Surrogate-model predictions

Formula, Functional, Remark, Work of separation [J/m²]
CsCl-type NdCd(100)/cubic CaF2(111) interface, ML-estimated r2SCAN+rVV10, this method failed a lab check: work of separation, 0.52
C2/m Ni3Sn4(001) on R-3m CuAlO2(01-12), ML-estimated r2SCAN+rVV10, this method failed a lab check: work of separation, 0.9
orthorhombic W2C(010)/hexagonal WB2(0001) interface, ML-estimated r2SCAN+rVV10, -, 5.95
Im-3m Ta(100) on Pm-3m TlCl(100), ML-estimated r2SCAN+rVV10, this method failed a lab check: work of separation, 1.23